Machine-learning estimates, not calculations

Within surrogate HSE06, a Cu interstitial beside As in place of one N atom in h-BN (P63/mmc) (remark: shallow levels aren't counted) is found to have a location of ε(+2/+1) above the valence band edge of 0.54 eV.
Within estimated HSE06, one Na atom in place of a host Al atom in the first coordination shell of Fe occupying one Al site in wurtzite AlN (P63mc) (remark: shallow levels aren't counted) is found to have a transition level above valence band (-1/-2) of 1.91 eV.
Within ML-predicted HSE06, a complex of a single N atom replacing O and the N_i defect at nearest-neighbour separation in wurtzite BeO (P63mc) (remark: shallow levels aren't counted) is found to have a transition level above valence band (0/-1) of 4.95 eV.
Within surrogate HSE06, the O_N-F_i pair in Si2N2O (Cmc21) (remark: shallow levels aren't counted) is found to have a transition level for 0/-2 relative to the VBM of 4.9 eV.
Within estimated HSE06, the Cu_Zr-Si_Zr complex in Hf0.5Zr0.5O2 in hafnia's polar orthorhombic form, with Hf and Zr in alternate (001) planes (remark: shallow levels aren't counted) is found to have a ε(-1/-2) − E_V of 1.92 eV.
Within ML-estimated HSE06, palladium in place of one silicon atom next to a silicon interstitial in diamond cubic Si (Fd-3m) (remark: shallow levels aren't counted) is found to have a 0/-1 level relative to the VBM of 0.96 eV.
Te at a C site beside N at a Si site in 4H-SiC (P63mc) was studied in estimated HSE06 (remark: shallow levels aren't counted), where its ε(+3/+2) above the valence band maximum equals 0.53 eV.
F at a site normally held by Te directly beside S at a site normally held by Te in ZnTe (F-43m) was studied in ML-predicted HSE06 (remark: shallow levels aren't counted), where its transition level above valence band (+1/-1) equals 1.55 eV.
Cd substituting for Hf in the first coordination shell of the Cu_i defect in monoclinic HfO2 (P21/c) was studied in ML-HSE06 (remark: shallow levels aren't counted), where its location of ε(+2/+1) above the valence band edge equals 0.29 eV.
The nearest-neighbour configuration of one Cd atom in place of a host Ga atom and Zn on the Ga sublattice in zinc-blende GaAs (F-43m) was studied in surrogate HSE06 (remark: shallow levels aren't counted), where its transition level above valence band (-1/-2) equals 0.27 eV.
Se substituting for Ge immediately neighbouring Ga substituting for Ge in zinc-blende SiGe (an ordered alloy) was studied in ML-HSE06 (remark: shallow levels aren't counted), where its ε(0/-1) referenced to the valence band edge equals 1.03 eV.
Ca on the La sublattice adjacent to O at an interstitial site in hexagonal La2O3 was studied in surrogate HSE06 (remark: shallow levels aren't counted), where its transition level above valence band (+1/-1) equals 1.04 eV.
A Ni interstitial beside Y replacing a Ga atom in wurtzite GaN was studied in estimated HSE06 (remark: shallow levels aren't counted), where its thermodynamic charge transition level (+2/+1) from the valence band equals 0.85 eV.
The Na_i defect next to substitutional F on the O site in quartz (SiO2) (P3221) was studied in surrogate HSE06 (remark: shallow levels aren't counted), where its ε(+2/0) referenced to the valence band edge equals 3.79 eV.
Within ML-predicted HSE06, Si on the Zr sublattice and a single Li atom replacing Si on neighbouring sites in zircon, ZrSiO4 (remark: shallow levels aren't counted) is found to have a E(-1/-2) − E_VBM of 2.43 eV.
Within ML-predicted HSE06, the B_W-Mn_i pair in 2H-WSe2 (P63/mmc) (remark: shallow levels aren't counted) is found to have a ε(0/-1) − E_V of 1.39 eV.
Interstitial Cr beside substitutional Si on the Al sublattice in α-Al2O3 (R-3c) was studied in ML-HSE06 (remark: shallow levels aren't counted), where its +3/+2 ionization level above the VBM equals 3.02 eV.
Within ML-predicted HSE06, an oxygen vacancy next to an extra, interstitial beryllium atom in monoclinic Ga2O3 (remark: shallow levels aren't counted) is found to have a thermodynamic charge transition level (+2/0) from the valence band of 3.98 eV.
Within surrogate HSE06, Be on Ge's site next to O on Ge's site in α-quartz GeO2 (P3121) (remark: shallow levels aren't counted) is found to have a -2/-4 charge-state transition energy above the VBM of 5.46 eV.
Within ML-HSE06, a complex of a P atom occupying a Si site and Sn on the Si site in HfSiO4 (I41/amd) (remark: shallow levels aren't counted) is found to have a +1/-1 level, VBM-referenced of 5.39 eV.
Within estimated HSE06, Sr on Sn's site next to interstitial K in rutile SnO2 (remark: shallow levels aren't counted) is found to have a 0/-1 level, VBM-referenced of 0.88 eV.
Sc at an In site paired with a V_Ga vacancy in In0.5Ga0.5As, with In and Ga in alternate (001) planes (the real alloy is mostly random) was studied in ML-HSE06 (remark: shallow levels aren't counted), where its -1/-2 thermodynamic level (from VBM) equals 0.33 eV.
Within ML-HSE06, the first-neighbour pair formed by Y substituting for Zn and the P-on-Zn substitution in wurtzite ZnO (remark: shallow levels aren't counted) is found to have a transition level above valence band (+4/+2) of 1.24 eV.
Fe on Zr's site next to Ti on Zr's site in monoclinic ZrO2 (P21/c) was studied in ML-estimated HSE06 (remark: shallow levels aren't counted), where its thermodynamic +1/0 level above the valence band equals 0.87 eV.
Substitutional Zr on the Ga sublattice beside C on the P site in zinc-blende GaP was studied in ML-HSE06 (remark: shallow levels aren't counted), where its thermodynamic 0/-1 level above the valence band equals 2.22 eV.
Within surrogate HSE06, the C_O-V_O pair in bixbyite Y2O3 (remark: shallow levels aren't counted) is found to have a E(-1/-2) − E_VBM of 5.01 eV.
The nearest-neighbour pair of interstitial O and a single Al atom replacing Zn in zinc-blende ZnS was studied in ML-HSE06 (remark: shallow levels aren't counted), where its ε(+1/-1) above the valence band maximum equals 1.46 eV.
Interstitial Li next to interstitial Ni in anatase TiO2 (I41/amd) was studied in ML-predicted HSE06 (remark: shallow levels aren't counted), where its energy of the +3/+2 transition above the valence band top equals 2.37 eV.
Within ML-estimated HSE06, Sr on Sc's site next to interstitial Cr in bixbyite Sc2O3 (remark: shallow levels aren't counted) is found to have a transition level above valence band (-1/-2) of 5.58 eV.
P at an O site beside an As_Cu substitution in cuprite (Cu2O) was studied in ML-estimated HSE06 (remark: shallow levels aren't counted), where its energy of the 0/-1 transition above the valence band top equals 1.84 eV.
Within estimated HSE06, Mg replacing a Si atom paired with substitutional Zr on the Si sublattice in β-Si3N4 (remark: shallow levels aren't counted) is found to have a location of ε(0/-1) above the valence band edge of 0.92 eV.